ML-r2SCAN meta-GGA predicts that Te2NiZn3 (P63/mmc) has an interband ε_2 at 1.25 eV of 9.8.

ML-r2SCAN + spin-orbit coupling gives NaPO₃ (P1̄) a valence-band spin splitting of 0.00 meV.

ML-r2SCAN+rVV10 gives Sn (100) in contact with TaSi₂ (112̄1) an interfacial spacing d of 2.19 Å.

ML-r2SCAN+U predicts that SrCa2Ni3O6 (P-1) has a VB1–VB2 splitting in the spin channel of the VBM of 0.043 eV.

ML-r2SCAN meta-GGA predicts that RaCaMgP2 (Cmc21) has a non-SOC r2SCAN band gap of 1.20 eV.

ML-r2SCAN meta-GGA gives Pt₅Sn (R32) a lowest of the three principal unscreened plasma energies of 3.67 eV.

ML-r2SCAN meta-GGA predicts that TaCuAl (Pnma) has a ħω_p (intraband, unscreened) of 3.28 eV.

ML-r2SCAN meta-GGA predicts that Ba₉Ra₃Te₈Pd₄O₃₆ (R3̄m) has a Pugh's ratio B/G of 2.00.

ML-r2SCAN meta-GGA gives Ca₂RhMg₂ (C2/m) a shear sound velocity of 2.41 km s⁻¹.

ML-r2SCAN with HSE06 band edges gives S_F in AgRuF₅ (C2/c) (defect formation energy minimized over growth conditions) (remark: further charges may be stable) a defect formation energy at the valence band maximum (q = +2) of 1.80 eV.

ML-r2SCAN meta-GGA predicts that Rh5Al6 (Immm) has a reflectance at the dip minimum of 41.2 %.

ML-r2SCAN meta-GGA gives Pd15Si2 (R-3) a Pugh's ratio B/G of 5.34.

ML-r2SCAN meta-GGA predicts that Be7Cu14Ge8Se28S4 (P-1) has a ρ_calc of 5.09 g/cm³.

ML-r2SCAN meta-GGA gives Ca₂Mn₃SnGe₄ (P4̄m2) a maximum Drude plasma frequency of 2.86 eV.

ML-r2SCAN + spin-orbit coupling predicts that C₁₇H₁₄AuBrAs₂O₅ (P2₁/m) has a r2SCAN gap with SOC of 3.26 eV.

ML-r2SCAN meta-GGA predicts that TiRe2C2Se (Pmn21) has a reflection dip wavelength λ_dip of 496 nm.